Learned estimates of DFT results (not first-principles results):

When a pair of Cu_Te and Te_Cu antisite defects in monoclinic Cu$_{2}$ZnSiTe$_{3}$S (Cm) (charge: 0) is calculated with ML-DFT-r2SCAN, the antisite pair formation energy (nearby sites) is 2.5 eV.